Surrogate-model predictions

## Cu(100)/Y2Si2O7(110)
surrogate r²SCAN+rVV10 results
remark: this method failed a lab check: work of separation
interfacial work of separation: 0.95 J/m2

## Co2Si(100)/Au(110)
surrogate r²SCAN+rVV10 results
interfacial work of separation: 3.03 J/m2

## Pm(0001)/Ta2B(101)
surrogate r²SCAN+rVV10 results
interfacial work of separation: 3.27 J/m2

## Ba3SnO(110)/BeTe(110)
surrogate r²SCAN+rVV10 results
remark: this method failed a lab check: work of separation
interfacial work of separation: 0.63 J/m2